Surrogate-model predictions

α-Al2O3, Li on Al's site next to interstitial Cl; ML-estimated HSE06; binding energy of the complex formed via Li_Al(-1) + Cl_i(+1) → Li_Al–Cl_i(0): 2.07 eV